{"compound": "tetragonal NbTiHf₂Te₂", "space_group": "P4/nmm", "method": "ML-DFT-r2SCAN", "bulk modulus [GPa]": 46.2}
{"compound": "trigonal O", "space_group": "P3₁21", "method": "ML-r²SCAN+D4", "bulk modulus [GPa]": 25.4}
{"compound": "hexagonal Zn₄Cu₂Sr₃", "space_group": "P6̄m2", "method": "ML-DFT-r2SCAN", "bulk modulus [GPa]": 41.9}
{"compound": "monoclinic Sc₆SbP₂Se₃", "space_group": "C2/m", "method": "ML-DFT-r2SCAN", "bulk modulus [GPa]": 87}
{"compound": "ZnGa3GeP5", "space_group": "C2221", "method": "ML-DFT-r2SCAN", "bulk modulus [GPa]": 87}
{"compound": "V6ReNi", "space_group": "P21/c", "method": "ML-DFT-r2SCAN", "bulk modulus [GPa]": 225}
{"compound": "orthorhombic HfGe₂O₆", "space_group": "Fddd", "method": "ML-DFT-r2SCAN", "bulk modulus [GPa]": 146}
{"compound": "orthorhombic Dy₃S₂Cl₅", "space_group": "Pnma", "method": "ML-DFT-r2SCAN", "bulk modulus [GPa]": 56}